Neural-network predictions for possibly hypothetical materials.

At the ML-r²SCAN with HSE06 band edges level, a Cl-on-O substitution (Cl_O) in CO₃Zn in R3̄c, No. 167 (remark: further charges may be stable) shows a (+/0) defect level above the top of the valence band of 4.19 eV.
According to ML-r²SCAN with HSE06 band edges, a Si-on-B substitution (Si_B) in B₂O₄Sr in Pbcn, No. 60 (remark: further charges may be stable) has a (+/0) defect level above the top of the valence band of 4.01 eV.